Machine-learning estimates for real and hypothetical materials (not calculations):

## Ba₈Eu₄SbAs₃O₂₄ (P1̄, no. 2)
ML-r2SCAN shifted to the HSE06 gap results
Abbe number: 24.0

## Sr₄CoSnRu₄W₂ (C2/m, no. 12)
ML-DFT (r2SCAN) results
magnitude of the spin polarisation of the Fermi-level density of states: 0.5 %

## BaSn₂P₂ (P6₃/mmc, no. 194)
ML-r2SCAN+rVV10 shifted to the HSE06 gap results
ordinary refractive index at 589 nm: 4.25

## YMg₄Ru (C2/m, no. 12)
ML-DFT (r2SCAN) results
volume-normalised absorption cross-section of a small spherical particle in water over 400–700 nm: 17.2 μm²/μm³